| Crystal | Symmetry | Theory | Predicted VBM–CBM gap [eV] |
|---|---|---|---|
| GaGeSbSe | P3m1, #156 | ML-r²SCAN+rVV10 | 0.37 |
| InCo2Ni2Pt8 | Pmma, #51 | ML-DFT-r2SCAN | 0.00 |
| ZnCrO4 | Cmcm | ML-DFT-r2SCAN | 2.21 |
| Sr2HfTe2S2 | I4/mmm, #139 | ML-r²SCAN+rVV10 | 0.42 |
| Ca2GaCo4Ge | Cmmm | ML-DFT-PBEsol | 0.00 |
| Th3WN6 | I213, #199 | ML-DFT-r2SCAN | 2.20 |
| InAlSe2 | C2/c | ML-r²SCAN+rVV10 | 0.65 |
| CaNiAlSn | Pnnm, #58 | ML-DFT-r2SCAN | 0.00 |